Neural-network predictions:

[ML-r2SCAN with HSE06 band edges] Ti₅Si₃ on GaN (0001) (remark: this method failed a lab check): electron barrier = 0.25 eV
[ML-r2SCAN with HSE06 band edges] ErPt₃ on ZnSe (001) (remark: this method failed a lab check; 4f levels left out): electron barrier = 0.96 eV
[ML-r2SCAN with HSE06 band edges] Hf₅Sn₃ on CdSe (0001̄) (remark: this method failed a lab check): electron barrier = -0.03 eV
[ML-r2SCAN with HSE06 band edges] PtGe on β-Ga₂O₃ (001) (remark: this method failed a lab check): electron barrier = 0.99 eV
[ML-r2SCAN with HSE06 band edges] Cr₃Ge on 6H-SiC (0001) (remark: this method failed a lab check): electron barrier = 0.88 eV
[ML-r2SCAN with HSE06 band edges] ZrIr₃ on O-terminated diamond (001) (remark: this method failed a lab check): electron barrier = 3.51 eV
[ML-r2SCAN with HSE06 band edges] Ni3Ge on AlGaN2(000-1) (remark: this method failed a lab check): electron barrier = 2.24 eV
[ML-r2SCAN with HSE06 band edges] MoN on Ge (110) (remark: this method failed a lab check): electron barrier = 0.58 eV
[ML-r2SCAN with HSE06 band edges] Lu₅Si₃ on c-BN (110) (remark: this method failed a lab check): electron barrier = 2.78 eV
[ML-r2SCAN with HSE06 band edges] VIr on Si (110), with Ca segregated at the interface (remark: this method failed a lab check): electron barrier = 0.49 eV
[ML-r2SCAN with HSE06 band edges] Hf₂Ga₃ on diamond (110) (remark: this method failed a lab check): electron barrier = 4.28 eV
[ML-r2SCAN with HSE06 band edges] VPd₂ on Ge (111) (remark: this method failed a lab check): electron barrier = 0.67 eV